Calculated results with some random noise added

* monoclinic HfO2 in P21/c, interstitial H beside F replacing an O atom: approximate HSE06 binding energy (positive if they attract) (F_O(-1) + H_i(-1) → F_O–H_i(-2)) 0.42 eV
* 4H-SiC, complex of B replacing a C atom and a Cl_C substitution: approximate HSE06 pair binding energy (B_C(-1) + Cl_C(+3) → B_C–Cl_C(+2)) 1.85 eV
* wurtzite AlN, Zr_Al substitution: approximate HSE06 ε(0/-1) referenced to the valence band edge 5.09 eV
* α-Al2O3, Ge replacing an Al atom: approximate HSE06 (remark: some electrons of Ge_Al(-3) may be the host's own) -1/-3 transition level relative to the CBM (downward) 0.3 eV
* beta-Si3N4 in P63/m, Hf_Si substitution next to Hf substituting for Si: approximate HSE06 (remark: some electrons of Hf_Si–Hf_Si(-3) may be the host's own; some electrons of Hf_Si(-2) may be the host's own) binding energy of the complex formed via Hf_Si(-2) + Hf_Si(-1) → Hf_Si–Hf_Si(-3) -0.05 eV
* Hf0.5Zr0.5O2 in hafnia's polar orthorhombic form, with Hf and Zr in alternate (001) planes, Al on Hf's site next to F on O's site: approximate HSE06 binding energy (positive if they attract) (Al_Hf(-1) + F_O(0) → Al_Hf–F_O(-1)) -0.29 eV